Estimates, from a fitted model

For each compound: ML-estimated atomic volume [Å³]; ML-estimated θ_D [K]; ML-estimated compression modulus [GPa]; ML-estimated formation energy [eV atom⁻¹]
AgSbPtO3 | 14.85 205 65 -0.8
SrGa2Sb2 | 28.8 236 49.5 -0.55
Ca0.12AgPb3.88ClO4 | 21.1 151 27.7 -1.1
Cs4Zr2Ge3O12 | 17.56 337 66 -2.6
CdBiSe1.94Te0.06Cl | 26.2 173 37.7 -0.67
RbMgH3 | 14.40 416 32.0 -0.35
Sr2EuAsO6 | 13.98 394 120 -2.9
gadolinium disilicide | 18.61 336 91 -0.61